Estimates for ideal, clean interfaces

## TaSi2 (0001) on top of LaMg (111)
ML-r2SCAN+rVV10 results
work of separation: 2.54 J/m²

## Nb2C (011) on top of Sn (110)
ML-r2SCAN+rVV10 results
work of separation: 2.33 J/m²

## R-3m CuInO2(11-20) on F-43m CdS(100)
ML-r2SCAN+rVV10 results
work of separation: 0.91 J/m²

## FeSi (110) on top of CoSb3 (110)
ML-r2SCAN+rVV10 results
work of separation: 2.49 J/m²

## Fe2B (211) on top of NbAs (101)
ML-r2SCAN+rVV10 results
work of separation: 3.37 J/m²

## LaZn (110) on top of CdSnAs2 (110)
ML-r2SCAN+rVV10 results
remark: this method failed a lab check: work of separation
work of separation: 1.81 J/m²

## Fm-3m Ir(110) on Ibam V6Si5(011)
ML-r2SCAN+rVV10 results
work of separation: 5.49 J/m²

## Al3Sc(111) on C(001) (diamond structure)
ML-r2SCAN+rVV10 results
remark: this method failed its lab check
work of separation: 2.88 J/m²

## Bi (01-12) on top of Sr2PdO3 (101)
ML-r2SCAN+rVV10 results
remark: this method failed a lab check: work of separation
work of separation: 0.56 J/m²

## La10Si8O3 (10-10) on top of TaNi2 (112)
ML-r2SCAN+rVV10 results
work of separation: 3.42 J/m²

## Pd2B (110) on top of SnTe (100)
ML-r2SCAN+rVV10 results
remark: this method failed a lab check: work of separation
work of separation: 1.43 J/m²

## BaS3 (001) on top of BeSiN2 (010)
ML-r2SCAN+rVV10 results
work of separation: 0.81 J/m²

## I41/amd Mo2N(001) on Fm-3m PbS(111)
ML-r2SCAN+rVV10 results
remark: this method failed a lab check: work of separation
work of separation: 0.91 J/m²

## Sr(111) on TaC(110) (rock salt structure)
ML-r2SCAN+rVV10 results
remark: this method has passed no lab check, and failed one on pairs that react
work of separation: 2.77 J/m²

## Ta(110) on Sr-ended SrMoO3(001) (cubic perovskite structure)
ML-r2SCAN+rVV10 results
remark: this method has passed no lab check, and failed one on pairs that react
work of separation: 1.74 J/m²

## Zr (10-11) on top of YPd3 (111)
ML-r2SCAN+rVV10 results
work of separation: 3.36 J/m²

## Pm-3m TbZn(111) on F-43m BN(110)
ML-r2SCAN+rVV10 results
remark: this method failed a lab check: work of separation
work of separation: 1.79 J/m²

## AlSb (111)A on top of rhombohedral Ga2O3 (0001)
ML-r2SCAN+rVV10 results
work of separation: 1.25 J/m²

## Fd-3m HfW2(110) on P21/c LaTaO4(100)
ML-r2SCAN+rVV10 results
remark: this method failed a lab check: work of separation
work of separation: 2.06 J/m²

## Mo3Si (100) on top of Ca3PN (100)
ML-r2SCAN+rVV10 results
remark: this method failed a lab check: work of separation
work of separation: 2.58 J/m²

## ScSi (010) on top of Ti3AlC (110)
ML-r2SCAN+rVV10 results
work of separation: 3.44 J/m²

## PdAs2 (100) on top of Hf3AlN (021)
ML-r2SCAN+rVV10 results
work of separation: 3.24 J/m²

## TaN (10-10) (P-6m2) on top of RuAl (111)
ML-r2SCAN+rVV10 results
work of separation: 3.08 J/m²

## Pm-3n V3Si(110) on Pm-3m TaIr3(100)
ML-r2SCAN+rVV10 results
work of separation: 5.84 J/m²

## ScSe (100) on top of ilmenite-type CaSnO3 (0001)
ML-r2SCAN+rVV10 results
remark: this method failed a lab check: work of separation
work of separation: 0.76 J/m²

## Mo2B (001) on top of CuS2 (110)
ML-r2SCAN+rVV10 results
work of separation: 4.14 J/m²

## TiAlN2 (001) [rock salt (100)] on top of YGe (111)
ML-r2SCAN+rVV10 results
work of separation: 1.78 J/m²

## GaAs (111)B on top of Ag2BaSnS4 (010)
ML-r2SCAN+rVV10 results
work of separation: 0.62 J/m²

## TiSb2 (110) on top of PdCoO2 (0001)
ML-r2SCAN+rVV10 results
work of separation: 4.08 J/m²

## Fm-3m Ag(100) on I4/mmm Ba2ZrS4(001)
ML-r2SCAN+rVV10 results
remark: this method failed a lab check: work of separation
work of separation: 0.81 J/m²

## ThNi2 (10-11) on top of orthorhombic BiVO4 (010)
ML-r2SCAN+rVV10 results
remark: this method failed a lab check: work of separation
work of separation: 2.08 J/m²

## Pt (111) on top of Co2FeSi (110)
ML-r2SCAN+rVV10 results
work of separation: 4.7 J/m²